compound & space group & system & theory & remark & (0/−) defect level above the top of the valence band [eV] \\
\hline
BiSbTe₃ & P2/m & tin substituting for bismuth & ML-r2SCAN+rVV10 with HSE06 band edges & further charges may be stable & 0.00 \\
low-pressure Mg₃BN₃ & - & beryllium substituting for boron & ML-DD-RSH-CAM & further charges may be stable & 1.44 \\